Calculated results with some random noise added

{"formula": "Y3Al5O12", "sg": "Ia-3d", "case": "diffusing W interstitials [+2], garnet, unpaired electrons: 2", "xc": "approximate HSE06", "migration enthalpy (in all three dimensions) [eV]": 0.7}
{"formula": "YOF", "sg": "R-3m", "case": "argon migration by the interstitial mechanism, rhombohedral, charge 0", "xc": "approximate HSE06", "rate-limiting migration barrier (within the (0 0 1) plane) [eV]": 1.27}
{"formula": "Si", "sg": "Fd-3m", "case": "B substituting Si and migrating via a Si vacancy carrying total charge -1, diamond-cubic, unpaired electrons: 2", "xc": "approximate r2SCAN", "activation energy for migration (in all three dimensions) [eV]": 1.87}
{"formula": "ZrSiO4", "sg": "I41/amd", "case": "C hopping via vacancies, zircon-type, on O's site, paired with a vacancy of O, charge -2", "xc": "approximate r2SCAN", "migration barrier (in all three dimensions) [eV]": 4.39}
{"formula": "fcc Au", "case": "Pt_Au–V_Au complex", "xc": "approximate r2SCAN", "rate-limiting migration barrier (in all three dimensions) [eV]": 0.98}
{"formula": "LaAlO3", "case": "Cl_int [+1], rhombohedral", "xc": "approximate r2SCAN", "migration enthalpy (in all three dimensions) [eV]": 1.65}
{"formula": "Al2O3", "sg": "C2/m", "case": "interstitial As diffusion, θ-phase, charge -1", "xc": "approximate HSE06", "diffusion barrier (along [0 1 0]) [eV]": 0.65}
{"formula": "HfO2", "sg": "P21/c", "case": "interstitial B in the +3 charge state, monoclinic", "xc": "approximate HSE06", "migration enthalpy (along [0 0 1]) [eV]": 0.7}
{"formula": "NiSi", "case": "Cu substituting Ni and migrating via a Ni vacancy, orthorhombic", "xc": "approximate r2SCAN", "hopping barrier for long-range diffusion (along [0 1 0]) [eV]": 2.25}
{"formula": "La2O3", "sg": "P-3m1", "case": "Cr migration by the interstitial mechanism, hexagonal, charge +3, unpaired electrons: 3", "xc": "approximate r2SCAN", "remark": "The lowest form's or the saddle's largest moves, in the smaller cell and then in HSE06, add up to over 0.8 Å, so HSE06's value is less sure", "diffusion barrier (within the (0 0 1) plane) [eV]": 1.2}
{"formula": "Sc2O3", "case": "W_i^+2, bixbyite, unpaired electrons: 2", "xc": "approximate r2SCAN", "migration energy (in all three dimensions) [eV]": 2.88}
{"formula": "YF3", "sg": "Pnma", "case": "migration of interstitial La, orthorhombic, charge +3", "xc": "approximate HSE06", "remark": "In r2SCAN a form with the displaced host atom further from the guest, or the host further rearranged, lies up to 0.4 eV below the lowest compact form", "diffusion barrier (within the (1 0 0) plane) [eV]": 2.35}